## Na₅Nd₄Si₄O₁₆F (I4̄), P_Si, in the growth regime where the defect forms most readily
ML-r2SCAN with HSE06 band edges results
remark: further charges may be stable
formation energy for EF in the middle of the band gap: -0.58 eV

## Zn₂Sn₂SbP₃ (C2), Hᵢ
an ML model of the study of a defect (r2SCAN+rVV10, against HSE06's band edges) results
remark: further charges may be stable
formation energy of the defect with the Fermi level at mid-gap, under growth conditions that favour it: 1.51 eV